Estimated by a model fitted to DFT

Fd-3m LuRh2(100) on Pm-3m K3AuO(100); estimated r²SCAN+rVV10 (remark: this method failed a lab check: work of separation); interfacial work of separation: 1.3 J/m²
Ti2AlN(0001) deposited on ZnSnSb2(110); estimated r²SCAN+rVV10 (remark: this method failed a lab check: work of separation); interfacial work of separation: 2.8 J/m²
Fm-3m Cu(100) on Fm-3m Pt(111); estimated r²SCAN+rVV10; interfacial work of separation: 4.3 J/m²
Cu2ZnSnSe4(100) deposited on PbClF(001); estimated r²SCAN+rVV10; interfacial work of separation: 0.3 J/m²